Surrogate-model predictions

Calculations on Pnma Co₂Si (100) deposited on Cmcm TiSi₂ (021) with surrogate r2SCAN+rVV10 yield a work of separation per unit area of 4.9 J m-2.
With surrogate r2SCAN+rVV10, we obtain for C2/m TaSb₂ (10-1) deposited on P4/mbm Nb₃Si₂ (110) a work of separation per unit area of 3.2 J m-2.
With surrogate r2SCAN+rVV10, we obtain for Fm-3m TiC (100) deposited on I4/mmm TiAl₃ (001) a work of separation per unit area of 2.9 J m-2.
Calculations on I4/mcm KN3(112) on R-3m CuInO2(11-20) with surrogate r2SCAN+rVV10 yield a work of separation per unit area of 0.7 J m-2.
Calculations on Pm-3m BaSnO3(110) on C2/m MgMoO4(110) with surrogate r2SCAN+rVV10 yield a work of separation per unit area of 1 J m-2.
With surrogate r2SCAN+rVV10, we obtain for R-3m Ti₅Al₂C₃ (0001) deposited on P4/nmm BaZrN₂ (001) (remark: this method failed a lab check: work of separation) a work of separation per unit area of 0.9 J m-2.
With surrogate r2SCAN+rVV10, we obtain for P6₃mc Ru₇B₃ (0001) deposited on Fm-3m Na₂O (111) (remark: this method failed a lab check: work of separation) a work of separation per unit area of 1.6 J m-2.
With surrogate r2SCAN+rVV10, we obtain for P6/mmm YB₂ (10-11) deposited on P2/c InNbO₄ (110) (remark: this method failed a lab check: work of separation) a work of separation per unit area of 2.2 J m-2.
Calculations on Pm-3m PrB6(111) on Fm-3m LaS(100) with surrogate r2SCAN+rVV10 yield a work of separation per unit area of 1.2 J m-2.
With surrogate r2SCAN+rVV10, we obtain for Cmce Ga (111) deposited on P6₃/mmc Zr (10-11) a work of separation per unit area of 3.2 J m-2.
Calculations on P6₃/mmc Co (0001) deposited on P2/c ZnWO₄ (110) with surrogate r2SCAN+rVV10 (remark: this method failed a lab check: work of separation) yield a work of separation per unit area of 1.5 J m-2.
With surrogate r2SCAN+rVV10, we obtain for Fm-3m Ac (111) deposited on I-42d CuInSe₂ (101) (remark: this method failed a lab check: work of separation) a work of separation per unit area of 1.9 J m-2.